# Neural-network predictions for known or invented materials (not first-principles results)

Cs3(VF6)F (#127) by ML-r2SCAN shifted to the HSE06 gap => refractive index at a wavelength of 589 nm 1.6
Y3Al (#139) by ML-r²SCAN => ε_2^inter(0.75 eV) 39